Estimates for ideal, clean interfaces

- rhombohedral PdCoO₂(0001) on an orthorhombic ZrSi(001) substrate: estimated r2SCAN+rVV10 interface separation energy 4.9 J m⁻²
- rhombohedral Y₂C(0001) on a cubic YPd₃(111) substrate: estimated r2SCAN+rVV10 interface separation energy 2.8 J m⁻²